ML estimates.

ML-HSE06 + spin-orbit coupling run on junction between In0.8125Ga0.1875P and In0.3125Al0.6875As0.5625Sb0.4375 on GaAs(001) (remark: this method failed a lab check) finished: conduction band offset ΔEc (positive if lower in In0.8125Ga0.1875P) = 0.2 eV
ML-HSE06 + spin-orbit coupling run on junction between In0.125Ga0.875As and Hg0.0625Zn0.9375Se0.875Te0.125 on GaAs(110) (remark: this method failed a lab check) finished: conduction band offset ΔEc (positive if lower in In0.125Ga0.875As) = 0.1 eV
ML-HSE06 + spin-orbit coupling run on junction between In0.75Al0.1875Ga0.0625As and aluminum antimonide on CdS0.8125Te0.1875(001) (remark: this method failed a lab check) finished: conduction band offset ΔEc (positive if lower in In0.75Al0.1875Ga0.0625As) = 0.9 eV
ML-HSE06 + spin-orbit coupling run on junction between GaAs0.125Sb0.875 and aluminum phosphide on GaAs(001) (remark: this method failed a lab check) finished: conduction band offset ΔEc (positive if lower in GaAs0.125Sb0.875) = -0.5 eV
ML-HSE06 + spin-orbit coupling run on Si0.15625Ge0.84375/Si0.25Ge0.75 on Si0.4375Ge0.5625(001) (remark: this method failed a lab check) finished: conduction band offset ΔEc (positive if lower in Si0.15625Ge0.84375) = 0.0 eV
ML-HSE06 + spin-orbit coupling run on junction between In0.25Ga0.75As and GaAs0.6875P0.3125 on In0.25Ga0.75As(001) (remark: this method failed a lab check) finished: conduction band offset ΔEc (positive if lower in In0.25Ga0.75As) = 0.4 eV
ML-HSE06 + spin-orbit coupling run on junction between GaAs0.375Sb0.625 and Hg0.375Mg0.625S on InP(110) (remark: this method failed a lab check) finished: conduction band offset ΔEc (positive if lower in GaAs0.375Sb0.625) = -0.4 eV
ML-HSE06 + spin-orbit coupling run on junction between Si0.03125Ge0.96875 and Si0.625Ge0.375 on Si(110) (remark: this method failed a lab check) finished: conduction band offset ΔEc (positive if lower in Si0.03125Ge0.96875) = -0.1 eV
ML-HSE06 + spin-orbit coupling run on junction between In0.75Ga0.25As0.3125P0.6875 and InP0.875Sb0.125 on InP(001) (remark: this method failed a lab check) finished: conduction band offset ΔEc (positive if lower in In0.75Ga0.25As0.3125P0.6875) = 0.0 eV
ML-HSE06 + spin-orbit coupling run on junction between Al0.875Ga0.125Sb and In0.5Al0.5As0.8125P0.1875 on In0.75Al0.25As(001) (remark: this method failed a lab check) finished: conduction band offset ΔEc (positive if lower in Al0.875Ga0.125Sb) = -0.5 eV
ML-HSE06 + spin-orbit coupling run on junction between GaP0.6875Sb0.3125 and GaAs0.0625P0.9375 on In0.0625Ga0.9375P(001) (remark: this method failed a lab check) finished: conduction band offset ΔEc (positive if lower in GaP0.6875Sb0.3125) = 0.2 eV
ML-HSE06 + spin-orbit coupling run on junction between Si0.6875Ge0.3125 and In0.0625Ga0.9375As0.9375P0.0625 on Ge(110) (remark: this method failed a lab check) finished: conduction band offset ΔEc (positive if lower in Si0.6875Ge0.3125) = 0.2 eV
ML-HSE06 + spin-orbit coupling run on junction between In0.9375Al0.0625As0.1875P0.8125 and GaAs0.375P0.3125Sb0.3125 on GaAs(001) (remark: this method failed a lab check) finished: conduction band offset ΔEc (positive if lower in In0.9375Al0.0625As0.1875P0.8125) = 0.4 eV
ML-HSE06 + spin-orbit coupling run on InAs/In0.5Al0.0625Ga0.4375As on GaSb(001) (remark: this method failed a lab check) finished: conduction band offset ΔEc (positive if lower in InAs) = 0.2 eV
ML-HSE06 + spin-orbit coupling run on junction between Al0.125Ga0.875As0.125P0.875 and GaAs0.8125P0.1875 on Al0.5Ga0.5As(001) (remark: this method failed a lab check) finished: conduction band offset ΔEc (positive if lower in Al0.125Ga0.875As0.125P0.875) = 0.0 eV
ML-HSE06 + spin-orbit coupling run on junction between In0.625Ga0.375As and In0.8125Ga0.1875P on GaAs(001) (remark: this method failed a lab check) finished: conduction band offset ΔEc (positive if lower in In0.625Ga0.375As) = 0.4 eV
ML-HSE06 + spin-orbit coupling run on junction between InAs0.9375P0.0625 and In0.625Al0.375As on InP(001) (remark: this method failed a lab check) finished: conduction band offset ΔEc (positive if lower in InAs0.9375P0.0625) = 0.5 eV
ML-HSE06 + spin-orbit coupling run on junction between Zn0.1875Cd0.8125Se and gallium arsenide on In0.375Al0.625As(001) (remark: this method failed a lab check) finished: conduction band offset ΔEc (positive if lower in Zn0.1875Cd0.8125Se) = 0.3 eV
ML-HSE06 + spin-orbit coupling run on junction between Zn0.25Mg0.75S and ZnS0.625Se0.375 on Zn0.9375Cd0.0625S(110) (remark: this method failed a lab check) finished: conduction band offset ΔEc (positive if lower in Zn0.25Mg0.75S) = -0.2 eV
ML-HSE06 + spin-orbit coupling run on junction between aluminum antimonide and GaAs0.0625Sb0.9375 on AlSb(110) (remark: this method failed a lab check) finished: conduction band offset ΔEc (positive if lower in AlSb) = -0.7 eV
ML-HSE06 + spin-orbit coupling run on junction between Al0.3125Ga0.6875As0.875P0.125 and InAs0.0625P0.9375 on In0.25Al0.75As(001) (remark: this method failed a lab check) finished: conduction band offset ΔEc (positive if lower in Al0.3125Ga0.6875As0.875P0.125) = -0.4 eV
ML-HSE06 + spin-orbit coupling run on Zn0.4375Cd0.5625Se/Al0.125Ga0.875Sb on InP(001) (remark: this method failed a lab check) finished: conduction band offset ΔEc (positive if lower in Zn0.4375Cd0.5625Se) = 0.7 eV
ML-HSE06 + spin-orbit coupling run on junction between In0.4375Ga0.5625As and gallium arsenide on GaAs0.9375Sb0.0625(001) (remark: this method failed a lab check) finished: conduction band offset ΔEc (positive if lower in In0.4375Ga0.5625As) = 0.3 eV
ML-HSE06 + spin-orbit coupling run on junction between Al0.0625Ga0.9375P0.6875Sb0.3125 and GaAs0.9375P0.0625 on Si0.375Ge0.625(001) (remark: this method failed a lab check) finished: conduction band offset ΔEc (positive if lower in Al0.0625Ga0.9375P0.6875Sb0.3125) = -0.2 eV
ML-HSE06 + spin-orbit coupling run on junction between Zn0.875Cd0.125S0.625Te0.375 and Si0.96875Ge0.03125 on GaAs(001) (remark: this method failed a lab check) finished: conduction band offset ΔEc (positive if lower in Zn0.875Cd0.125S0.625Te0.375) = -0.6 eV
ML-HSE06 + spin-orbit coupling run on GaP/AlSb on InP(001) (remark: this method failed a lab check) finished: conduction band offset ΔEc (positive if lower in GaP) = 0.5 eV
ML-HSE06 + spin-orbit coupling run on junction between In0.875Al0.125As and AlAs0.8125Sb0.1875 on InP(001) (remark: this method failed a lab check) finished: conduction band offset ΔEc (positive if lower in In0.875Al0.125As) = 0.7 eV
ML-HSE06 + spin-orbit coupling run on junction between silicon and In0.5Al0.5As0.75P0.25 on GaAs(001) (remark: this method failed a lab check) finished: conduction band offset ΔEc (positive if lower in Si) = 0.7 eV
ML-HSE06 + spin-orbit coupling run on junction between In0.125Al0.875As0.3125Sb0.6875 and indium arsenide on InAs0.9375Sb0.0625(001) (remark: this method failed a lab check) finished: conduction band offset ΔEc (positive if lower in In0.125Al0.875As0.3125Sb0.6875) = -1.3 eV
ML-HSE06 + spin-orbit coupling run on junction between Zn0.375Cd0.625S0.0625Se0.9375 and AlAs0.5P0.5 on ZnSe(110) (remark: this method failed a lab check) finished: conduction band offset ΔEc (positive if lower in Zn0.375Cd0.625S0.0625Se0.9375) = 0.5 eV
ML-HSE06 + spin-orbit coupling run on junction between In0.375Al0.5Ga0.125As0.1875P0.8125 and In0.4375Ga0.5625As0.8125P0.1875 on GaAs(001) (remark: this method failed a lab check) finished: conduction band offset ΔEc (positive if lower in In0.375Al0.5Ga0.125As0.1875P0.8125) = -0.4 eV
ML-HSE06 + spin-orbit coupling run on junction between gallium arsenide and Al0.1875Ga0.8125As0.875P0.125 on In0.625Al0.375As(001) (remark: this method failed a lab check) finished: conduction band offset ΔEc (positive if lower in GaAs) = 0.2 eV